Approximate values: calculated results with some random noise added.

Approximate HSE06 | Si on Al's site next to a vacancy of Al in zinc-blende AlAs (F-43m) (remark: Si_Al–v_Al can rearrange into a lower defect; v_Al can rearrange into a lower defect) | binding energy (positive if they attract) (Si_Al(+1) + v_Al(-2) → Si_Al–v_Al(-1)) | about 0.96 eV
For a vacancy–Hf defect pair (Va$_{O}$–Hf$_{Ga}$) in beta-Ga$_2$O$_3$, the approximate PBE0 binding energy (positive if they attract) (Hf_Ga(+1) + v_O(0) → Hf_Ga–v_O(+1)) is about -0.86 eV.
The approximate PBE0 result for the binding energy (positive if they attract) (C_N(0) + v_N(+3) → C_N–v_N(+3)) of a vacancy–C defect pair (Va$_{N}$–C$_{N}$) in AlN is 0.29 eV.
The value we adopt for the approximate HSE06 binding energy (positive if they attract) (Fermi level at mid-gap) of a vacancy–Nb defect pair (Va$_{O}$–Nb$_{Zr}$) in monoclinic ZrO$_2$ is about -0.17 eV.
